Surrogate-model predictions

Ag on Si's site next to Ge on Si's site in c-Si was studied in ML-HSE06, where its energy lowering upon pairing, Ag_Si(+1) + Ge_Si(0) → Ag_Si–Ge_Si(+1) equals 0.14 eV.
Mo substituting for Cd as a nearest neighbour of Br substituting for Te in zinc-blende CdTe was studied in ML-HSE06, where its binding energy of the 0 complex equals 0.28 eV.